These calculated values have been blurred a little, so none is exact.

We report the approximate DFT (r2SCAN) highest saddle-point energy for solute jumps for S migration by the vacancy mechanism in Y2O3 (Ia-3, bixbyite, on O's site, paired with a vacancy of O, charge 0) (remark: At the highest saddle the closed shell isn't the lowest electronic state) as about 2.20 eV.
Property: highest saddle-point energy for solute jumps; system: vacancy-assisted diffusion of substitutional Re on Cu sites in copper (remark: The lowest form has the vacancy as far from the guest as the definition allows, so they may repel, and be kept together only by the definition); approximate DFT (r2SCAN) value: 1.41 eV.
In approximate DFT (r2SCAN), the highest saddle-point energy for solute jumps associated with Cl migration by the vacancy mechanism in MgO (Fm-3m, rock-salt, on O's site, paired with a vacancy of O, charge +3) is 2.02 eV.
Question: For vacancy-assisted diffusion of substitutional In on Ga sites in gallium nitride (3- charge state), what is the highest saddle-point energy for solute jumps in approximate hybrid DFT (HSE06)? Answer: 1.39 eV.
When Mo migration by the vacancy mechanism in ZrN (Fm-3m, rock-salt, on Zr's site, paired with a vacancy of Zr) (remark: The lowest form has the vacancy as far from the guest as the definition allows, so they may repel, and be kept together only by the definition) is treated with approximate DFT (r2SCAN), the highest saddle-point energy for solute jumps is 3.95 eV.
For a system consisting of vacancy-assisted diffusion of substitutional O on C sites in silicon carbide (F$\bar{4}$3m, 3C, 2+ charge state), the approximate hybrid DFT (HSE06) highest saddle-point energy for solute jumps is 2.07 eV.
For vacancy-assisted diffusion of substitutional Be on B sites in boron nitride (F$\bar{4}$3m, zinc-blende, 4- charge state) (remark: The guest and the vacancy have formal charges of one sign, so they may repel, and be kept together only by the definition), the approximate hybrid DFT (HSE06) highest saddle-point energy for solute jumps is about 2.6 eV.
The approximate DFT (r2SCAN) highest saddle-point energy for solute jumps for vacancy-assisted diffusion of substitutional Si on Hf sites in hafnium oxide (Pca2$_{1}$, polar orthorhombic, 4- charge state) is about 3.0 eV.
We report the approximate hybrid DFT (HSE06) highest saddle-point energy for solute jumps for vacancy-assisted diffusion of substitutional P on Te sites in zinc telluride (1- charge state) as 2.9 eV.
For reference, the approximate hybrid DFT (HSE06) highest saddle-point energy for solute jumps for S migration by the vacancy mechanism in Si (Fd-3m, diamond-cubic, on Si's site, paired with a vacancy of Si, charge 0) (remark: By r2SCAN's final energies the form with 2 unpaired electrons is 0.03 eV lower, but its own barrier failed a test; By HSE06's final energies the form with 2 unpaired electrons is 0.12 eV lower, but its own barrier failed a test) is 1.36 eV.
This section concerns vacancy-assisted diffusion of substitutional Al on Sc sites in scandium oxide (Ia$\bar{3}$, bixbyite, 3- charge state), whose highest saddle-point energy for solute jumps in approximate DFT (r2SCAN) is 1.64 eV.
The approximate hybrid DFT (HSE06) prediction for the highest saddle-point energy for solute jumps of C migration by the vacancy mechanism in GeO2 (P3121, α-quartz, on O's site, paired with a vacancy of O, charge -2) is 2.29 eV.
The approximate DFT (r2SCAN) number for the highest saddle-point energy for solute jumps of vacancy-assisted diffusion of substitutional Ni on Ta sites in tantalum (Im$\bar{3}$m, bcc) is about 0.97 eV.
For the highest saddle-point energy for solute jumps for Mg migration by the vacancy mechanism in HfO2 (P21/c, monoclinic, on Hf's site, paired with a vacancy of Hf, charge -6) (remark: The guest and the vacancy have formal charges of one sign, so they may repel, and be kept together only by the definition), the approximate DFT (r2SCAN) value is 1.9 eV.
Going by approximate hybrid DFT (HSE06), the highest saddle-point energy for solute jumps for vacancy-assisted diffusion of substitutional Ga on Al sites in alumina (R$\bar{3}$c, corundum, 3- charge state) should be about 2.01 eV.
